Values estimated by a neural network for possibly hypothetical materials (not simulated directly)

Formula & Space group & Case & Theory & Remark & Result \\
\hline
Ac10N9H & P4/m & neutral H monovacancy, hydrogen-rich environment & ML-r2SCAN & - & defect formation enthalpy ΔHf 1.10 eV \\
Ac3SbTe6 & R3m & (10-17) face & ML-RPBE & - & H adsorption energy (RPBE) 0.48 eV \\
Pd2Ga–InGaAs2(001) interface & - & - & ML-r2SCAN with HSE06 band edges & this method failed a lab check & barrier height ΦBn 0.06 eV \\
Ni3RuSi4 & Pm & - & ML-r2SCAN & - & Drude plasma energy ħΩ_p 3.70 eV \\
Sr3LuGa2MoO9 & P21/m & - & ML-r2SCAN & - & static dielectric constant κ 16.3 \\
P42/mnm MoO2(100) on Fd-3m La2Zr2O7(110) & - & - & ML-r2SCAN+rVV10 with HSE06 band edges & this method failed a lab check & barrier height ΦBn 3.01 eV \\
Fe(110) on ZrO2(−111) (baddeleyite structure) & - & - & ML-r2SCAN+rVV10 with HSE06 band edges & - & barrier height ΦBn 1.45 eV \\
RbHS2O7 & P21/c & O monovacancy, optimal growth conditions for forming the defect & ML-r2SCAN with HSE06 band edges & further charges may be stable & formation energy for EF in the middle of the band gap 0.85 eV \\
BaCuSi2P3 & P21/m & substitutional C impurity at the P site & ML-HSE06 & further charges may be stable & (0/-1) level relative to the valence band maximum 0.08 eV \\
Hf59Mo34Ta7 metallic glass & - & - & ML-r2SCAN & a learned potential made the glass & E_form 0.12 eV/atom \\
LaCo2As2 & I4/mmm & (100) face & ML-r2SCAN & - & workfunction 3.85 eV \\
LiPr4IrO8 & Cmmm & - & ML-r2SCAN+U, with HSE06's ε∞ & - & static dielectric constant κ 23.4 \\
a-Al0.84Si0.16OxNy (N/(N+O) = 0.42) & - & - & ML-r2SCAN & a learned potential made the glass & static k value 9.1 \\
Ni13Cd3 & I4/mmm & (103) face & ML-r2SCAN & - & surface energy γ 1.72 J/m² \\
PdGa5 on 4H-SiC(0001) & - & - & ML-r2SCAN with HSE06 band edges & this method failed a lab check & barrier height ΦBn 1.45 eV \\
BaO-terminated barium stannate (001)–rhenium(0001) interface & - & - & ML-r2SCAN+rVV10 & this method failed a lab check & work of separation W_sep 0.83 J/m² \\